Estimates, from a fitted model

Columns: ML-estimated energy gap [electron-volts]; ML-estimated Debye temperature [K]; ML-estimated shear modulus μ [GPa]
CoB4H2S6 | 2.71 357 21
Cu0.7Ag0.3In5S8 | 1.41 253 23
Rb3Sb2Br0.75Cl8.25 | 2.68 163 7.8
Li2Cd0.8Zn0.2GeS4 | 3.14 311 19
Bi2 Mn1 O5 Sr1 | 1.75 281 42
I0.8SbCl0.2 | 1.02 130 8
CaIn2Se4 | 2.16 200 17
Hg0.3Mn0.7Ga2S4 | 2.90 273 23